A machine-learned model estimated all of the following values to approximate the stated functional; they are not calculations or measurements. Some random noise has been added.

The incremental binding energy (separate cluster and interstitial minus the combined complex, all neutral) that surrogate HSE06 assigns to the complex formed when the Li interstitial joins a dopant-vacancy complex of composition Ga2V in silicon is about 1.4 eV.
Within the surrogate HSE06 approximation, the neutral-pair binding energy for a defect pair in SiGe, ordered as zinc blende (the real alloy is random) with one Pt atom in an interstitial position next to Sr on the Ge sublattice takes the value 2.75 eV.
In the case of the nearest-neighbour configuration of Zr at a site normally held by Ge and the In-on-Ge substitution in germanium, the complex binding energy (sum of the two neutral formation energies minus that of the neutral pair) from surrogate HSE06 is about -0.22 eV.
Modelling an extra N atom between lattice sites trapped by a complex of one vacancy and one Se on adjoining lattice sites in silicon (remark: all defects neutral) with surrogate HSE06, one finds that the binding energy of the added interstitial is 4.7 eV.
Note on the vacancy-dopant cluster PGeV in silicon (remark: all defects neutral): cumulative binding energy with surrogate HSE06 is 2.2 eV.
Surrogate HSE06 predicts the defect-defect binding energy for SiGe (F-43m) with the Pt_Ge substitutional defect sitting right next to an interstitial Na atom (remark: all defects neutral) to be about 1.52 eV.
Evaluating the defect-pair binding energy (all species neutral, positive for attraction) for a pair of adjacent defects in germanium comprising substitutional Ag and one Bi atom in place of a host Ge atom with surrogate HSE06 gives 1.37 eV.
The interstitial trapping energy that surrogate HSE06 assigns to Li at an interstitial site bound to a single Zn2V defect in Ge (Fd-3m) (remark: all defects neutral) is about 1.29 eV.
